# Estimates from a network trained on simulations

* ordered Ga0.25Al0.75Sb (space group P-43m), missing Al atom, at the defect's most favorable μ limit: ML-r2SCAN+rVV10 with HSE06 band edges (remark: further charges may be stable) formation energy in the +1 charge state with the Fermi level at the valence band maximum 2.49 eV
* NdCa15 (space group P4/mmm): ML-DFT (r2SCAN) unscreened intraband plasma energy 2.53 eV
* HfClGa5 (space group Imm2): ML-DFT (r2SCAN) interconnect figure of merit ρλ 19.5 ×10⁻¹⁶ Ω m²
* KCu3O2 (space group C2/m): ML-DFT (r2SCAN) transverse sound velocity 1.66 km/s